Estimates from a network trained on simulations for possibly hypothetical materials (not simulated directly).

formula; method; specific interfacial energy [J/m^2]
Hf2Au–CdSe (0001) interface; ML-r2SCAN; -0.14
Ti5Si3–AlP (110) interface; ML-r2SCAN; 0.81
Re–InGaAs2 (001) interface; ML-r2SCAN; 1.45
RuGa–Ge (110) interface; ML-r2SCAN; 0.62
Nb3Os–diamond (110) interface; ML-r2SCAN; 3.66
WIr on InAlP2(110); ML-r2SCAN; 1.04
Cr3Ge–α-Ga2O3 (0001) interface; ML-r2SCAN; 1.62
ZrPd3–AlN (000-1) interface; ML-r2SCAN; 2.03
NiSb2–c-BN (110) interface; ML-r2SCAN; 3.75
Bi on BP(110); ML-r2SCAN; 1.61
PtSi–CdSe (10-10) interface; ML-r2SCAN; 0.84
ZrIr3–c-BN (001) interface; ML-r2SCAN; 3.76
GdSi2 on GaSb(001); ML-r2SCAN; -0.19
PdSb2–BP (001) interface; ML-r2SCAN; 1.15
Pt3Ga–SiGe (001) interface; ML-r2SCAN; -0.74
RhTe2–AlGaN2 (000-1) interface; ML-r2SCAN; 1.98
TaNi3–BeTe (001) interface; ML-r2SCAN; 1.42
TaNi2–InAs (110) interface; ML-r2SCAN; 1.00
Rh3Te2–diamond (110) interface; ML-r2SCAN; 4.18
SrGe–N-terminated diamond (111) interface; ML-r2SCAN; 3.65
NbCr2–β-Ga2O3 (010) interface; ML-r2SCAN; 0.47
VNi2–AlGaSb2 (001) interface; ML-r2SCAN; 0.72
NbIr–4H-SiC (000-1) interface; ML-r2SCAN; 1.21
ScNi2Ga on InAs(110); ML-r2SCAN; 0.04
AgZn–H-terminated diamond (001) interface; ML-r2SCAN; 0.88
IrSn2–Si (111) interface; ML-r2SCAN; 0.43
Ti3Ir–InP (110) interface; ML-r2SCAN; -0.30
Ti2Pd3–InAlAs2 (001) interface; ML-r2SCAN; 0.41
YRh5–Cd2SeTe (001) interface; ML-r2SCAN; -0.40
NiGa–AlN (0001) interface; ML-r2SCAN; 1.91
ErSi–Ga2AsSb (110) interface; ML-r2SCAN; -0.04
VNi2 on GaP(001); ML-r2SCAN; 0.51